Machine-learning estimates, not calculations

Calculations on a Be–Sc defect pair (Be(Al)–Sc(Al)) in w-AlN with ML-estimated DFT-HSE06 yield a binding energy for neutral defects (isolated defects minus complex) of 0.12 eV.